Rough figures, taken from calculations and perturbed at random

approximate hybrid DFT (HSE06) predicts that the N-Mg pair (N_C–Mg_Si) in 4H-SiC has a (0/-1) acceptor level below the conduction band of 2.55 eV.